1. WO(SiO4) in Pna21, (010) surface, from the bulk band edges: ML-HSE06 ionization potential 9.8 eV
2. TlP3O9 in Cc, Tl vacancy: ML-r2SCAN with HSE06 band edges (remark: further charges may be stable) charge-state transition level (0/−1) referenced to the VBM 1.7 eV